Surrogate-model predictions

compound, space group, case, theory, result
monoclinic zirconium oxide, -, complex of a substitutional As impurity at the Zr site and a substitutional Sc impurity at the Zr site, estimated hybrid DFT (HSE06), E_bind for As_Zr′′′ + Sc_Zr′ ⇌ (As_Zr–Sc_Zr)′′′′ (> 0 is attractive) -0.35 eV
HfZrO₄ (hafnium zirconate), Pc, "complex of a substitutional B impurity at the Zr site and a substitutional In impurity at the Zr site, an ordered alloy", estimated hybrid DFT (HSE06), E_bind for B_Zr′′′ + In_Zr′ ⇌ (B_Zr–In_Zr)′′′′ (> 0 is attractive) -0.05 eV
4H-carborundum, -, complex of a substitutional Mn impurity at the Si site and a C interstitial, ML-hybrid DFT (HSE06), E_bind for Mn_Si× + Cᵢ•• ⇌ (Mn_Si–Cᵢ)•• (> 0 is attractive) 1.56 eV
wurtzite gallium mononitride, -, complex of a substitutional Ti impurity at the Ga site and an interstitial H atom, surrogate hybrid DFT (HSE06), E_bind for Fermi level at the valence band maximum (> 0 is attractive) -0.26 eV
alpha-quartz silicon(IV) oxide, P3₂21, complex of a substitutional Mg impurity at the Si site and an interstitial Fe atom, ML-estimated hybrid DFT (HSE06), E_bind for neutral pair from neutral constituents (> 0 is attractive) 5.4 eV
2H-aluminium nitride, -, complex of a substitutional Mg impurity at the Al site and a substitutional Se impurity at the N site, estimated hybrid DFT (HSE06), E_bind for Mg_Al× + Se_N• + h⁺ ⇌ (Mg_Al–Se_N)•• (> 0 is attractive) 1.42 eV
alpha-germanium, -, complex of a substitutional N impurity and an interstitial Cr atom, surrogate hybrid DFT (HSE06), E_bind for N_Ge′ + Crᵢ• ⇌ (N_Ge–Crᵢ)× (> 0 is attractive) 1.67 eV
zincite (zinc monoxide), -, complex of a substitutional Al impurity at the Zn site and a substitutional C impurity at the Zn site, ML-predicted hybrid DFT (HSE06), E_bind for Al_Zn• + C_Zn•• ⇌ (Al_Zn–C_Zn)••• (> 0 is attractive) -0.64 eV
monoclinic gallia, -, complex of a substitutional Mo impurity at the Ga site and a substitutional S impurity at the O site, ML-predicted hybrid DFT (HSE06), E_bind for Mo_Ga× + S_O× ⇌ (Mo_Ga–S_O)× (> 0 is attractive) 0.06 eV